Formula; Space group; Case; Method; Remark; Result
BaWScTe3; Cmcm; -; ML-r2SCAN+rVV10 and r2SCAN; -; electron polaron binding 15 meV
AgCdGaS3; No. 8; antisite cadmium on the silver sublattice; ML-r2SCAN with HSE06 band edges; further charges may be stable; transition level below conduction band (+1/0) 0.01 eV
ZnLaAlTe4; No. 82; -; ML-r2SCAN and r2SCAN+rVV10; -; electronic polarisability 39.4 Å³ per formula unit
Sn2Zr; No. 69; -; ML-r2SCAN+rVV10; -; interband ε2 (1.25 eV) 30.1
Pr2Zr2SeSO5; No. 160; at 300 K; ML-r²SCAN; -; frequency below which heat is carried (50%) 60.5 cm-1
Na3SF; No. 62; -; ML-r²SCAN; -; distance to the next valence band 0.001 eV
Rh2CuAg2; No. 15; -; ML-r²SCAN; -; unscreened plasma energy of free electrons 3.49 eV
cubic Si(100) on cubic BaSnO3(100), lattice match 3; -; -; ML-r2SCAN+rVV10; -; shortest distance across 1.66 Å
CaLu2NiTe4; No. 10; -; ML-r2SCAN+rVV10; -; vibrational free energy (50 K) 19.7 meV/atom
PrZrCl7; No. 160; -; ML-HSE; 4f levels left out; estimated least direct gap 4.75 eV
Ac2Zr6In15Bi19; No. 35; -; ML-r2SCAN+rVV10; -; interband ε2 (1.5 eV) 38.5
KHgP3O9; No. 74; at 300 K; ML-r²SCAN; -; frequency below which heat is carried (90%) 413 cm-1